crystal, theory, remark, n-type Schottky barrier [eV]
monolayer h-BN on NiTe2, ML-r²SCAN+rVV10 with HSE06 band edges, this method failed a lab check, 3.41
1L antimonene/Mo(111) interface, ML-r²SCAN+rVV10 with HSE06 band edges, this method failed a lab check, 1.03
1L SnS2/PdBi2 interface, ML-r²SCAN+rVV10 with HSE06 band edges, this method failed a lab check, 0.17
monolayer WSe2 on MoSi2(110), ML-r²SCAN+rVV10 with HSE06 band edges, this method failed a lab check, 0.58